Estimates for ideal, clean interfaces

* AlB2-type YSi2(10-10)/monoclinic Ba2ZnO3(001) interface: ML-r²SCAN+rVV10 (remark: this method failed a lab check: work of separation) work of separation 1.29 J/m²
* Pd(001) bonded to ReO3(110): ML-r²SCAN+rVV10 (remark: this method has passed no lab check, and failed one on pairs that react) work of separation 0.9 J/m²
* Pt3Sn(111) on ZrO2(001) (baddeleyite structure): ML-r²SCAN+rVV10 (remark: this method failed a lab check: a work of adhesion's change between two substrates) work of separation 1.16 J/m²
* WC-type MoP(10-10)/tetragonal Zr9S2(001) interface: ML-r²SCAN+rVV10 work of separation 3.96 J/m²
* Fd-3m MgCu2(111) on Pm-3n Nb3Au(111): ML-r²SCAN+rVV10 work of separation 3.59 J/m²
* tetragonal TaO2(110)/cubic LiZn(111) interface: ML-r²SCAN+rVV10 work of separation 1.31 J/m²
* B2 VTc(111)/tetragonal CuAl2(101) interface: ML-r²SCAN+rVV10 work of separation 4.45 J/m²
* orthorhombic GeSe(100)/rhombohedral MgCO3(10-14) interface: ML-r²SCAN+rVV10 work of separation 0.32 J/m²
* body-centered tetragonal In(110)/rhombohedral BaGeF6(11-20) interface: ML-r²SCAN+rVV10 (remark: this method failed a lab check: work of separation) work of separation 0.28 J/m²
* trigonal La2O3(0001)/β-ThCl4(101) interface: ML-r²SCAN+rVV10 work of separation 0.98 J/m²
* Cmcm ZrSi2(010) on P4/mmm TiAlN2(001) [rock salt (100)]: ML-r²SCAN+rVV10 work of separation 2.67 J/m²
* Pm-3m NbRh3(100) on I4/mcm Zr2Ni(211): ML-r²SCAN+rVV10 work of separation 5.05 J/m²
* orthorhombic TiSi(210)/β-W(100) interface: ML-r²SCAN+rVV10 work of separation 4.94 J/m²
* cubic SrTl(111)/cubic Ir(111) interface: ML-r²SCAN+rVV10 work of separation 2.9 J/m²
* stannite Cu2CdGeTe4(110)/cubic CsAu(110) interface: ML-r²SCAN+rVV10 work of separation 0.78 J/m²
* Pt(111) bonded to ReB2(11−20): ML-r²SCAN+rVV10 (remark: this method has passed no lab check, and failed one on pairs that react) work of separation 4.84 J/m²
* bcc Nb(100)/tetragonal YPO4(110) interface: ML-r²SCAN+rVV10 (remark: this method failed a lab check: work of separation) work of separation 1.3 J/m²
* cubic MnO(100)/rhombohedral KLaTe2(01-12) interface: ML-r²SCAN+rVV10 work of separation 0.44 J/m²
* hexagonal BaAg5(11-21)/α-CdP2(100) interface: ML-r²SCAN+rVV10 (remark: this method failed a lab check: work of separation) work of separation 1.33 J/m²
* Fm-3m NbC(100) on F-43m DyNiSb(100): ML-r²SCAN+rVV10 (remark: this method failed a lab check: work of separation) work of separation 2.02 J/m²
* hexagonal Mg(0001)/tetragonal TiAl(101) interface: ML-r²SCAN+rVV10 work of separation 2.05 J/m²
* α-MoB(001)/δ-NbN(100) interface: ML-r²SCAN+rVV10 work of separation 3.85 J/m²
* P6/mmm BaAg5(0001) on Pn-3m Cu2O(111): ML-r²SCAN+rVV10 (remark: this method failed a lab check: work of separation) work of separation 2.01 J/m²
* hexagonal Mg(10-11)/cubic PdCu3(110) interface: ML-r²SCAN+rVV10 work of separation 2.84 J/m²
* trigonal NiTe2(0001)/trigonal La2O3(0001) interface: ML-r²SCAN+rVV10 (remark: this method failed a lab check: work of separation) work of separation 0.53 J/m²
* orthorhombic CrB(111)/trigonal Nd2O2Se(01-11) interface: ML-r²SCAN+rVV10 (remark: this method failed a lab check: work of separation) work of separation 1.65 J/m²
* Pm-3m CoGa(110) on Pn-3m SiC2N4(110): ML-r²SCAN+rVV10 (remark: this method failed a lab check: work of separation) work of separation 0.44 J/m²
* Pm-3m NbIr3(100) on Fm-3m SrS(100): ML-r²SCAN+rVV10 (remark: this method failed a lab check: work of separation) work of separation 1.55 J/m²
* cubic MgS(100)/cubic SrS(100) interface: ML-r²SCAN+rVV10 work of separation 0.42 J/m²
* hexagonal ZrB2(0001)/orthorhombic PtF4(100) interface: ML-r²SCAN+rVV10 (remark: this method failed a lab check: work of separation) work of separation 7.06 J/m²
* hexagonal Ru7B3(11-20)/half-Heusler ThNiSn(110) interface: ML-r²SCAN+rVV10 (remark: this method failed a lab check: work of separation) work of separation 3.87 J/m²
* tetragonal Ba2ZnN2(001)/cubic GaSb(100) interface: ML-r²SCAN+rVV10 work of separation 1.54 J/m²